Estimated by a model fitted to DFT

Crystal  Symmetry  Case  Functional  Remark  Result
GeO2  P42/mnm  +1 state of As_int, rutile  ML-predicted r2SCAN  -  migration barrier 0.88 eV
zircon, ZrSiO4  -  interstitial F next to interstitial K  surrogate HSE06  shallow levels aren't counted  thermodynamic +2/+1 level above the valence band 0.23 eV
diamond cubic Si  -  extra, interstitial oxygen atom beside interstitial iron  ML-estimated HSE06  -  binding energy for all-neutral constituents 0.43 eV
α-quartz SiO2  P3221  first-neighbour pair formed by the F-on-O substitution and Cu substituting for Si  surrogate HSE06  shallow levels aren't counted  position of the +1/0 level above the VBM 0.6 eV
Si2N2O  Cmc21  complex of Ag at a Si site and a Ta atom occupying a Si site  ML-HSE06  -  fixed-charge binding energy for Ag_Si(-1) + Ta_Si(+1) → Ag_Si–Ta_Si(0) 1.44 eV
polar orthorhombic HfO2  -  tungsten substituting for hafnium paired with a V_Hf vacancy  surrogate HSE06  -  binding energy, neutral complex from neutral partners 4.12 eV
beta-Si3N4  P63/m  Hf substituting for Si directly beside the Li-on-Si substitution  ML-predicted HSE06  -  binding energy (positive if they attract) (Hf_Si(0) + Li_Si(-1) → Hf_Si–Li_Si(-1)) 0.81 eV
ZnTe  F-43m  Bi on interstitial sites, q = -1, zinc-blende  estimated HSE06  -  diffusion barrier 0.96 eV